Neural-network predictions for real and hypothetical materials (not first-principles results)

## Mg8RhZn2 (C2/m)
ML-r2SCAN meta-GGA results
shear modulus: 25.8 GPa

## Nb₃Pt/Ge(100) interface
ML-r2SCAN meta-GGA results
interface energy: 0.73 J/m²

## orthorhombic Hf₂GeN₄ (Pnma), (210) face, from the bulk band edges
ML-HSE06 hybrid DFT results
ionization energy: 5.93 eV

## Mo(110)/single-layer MoSe₂ junction
ML-r2SCAN+rVV10 with HSE06 band edges results
remark: this method failed a lab check
electron barrier: 0.76 eV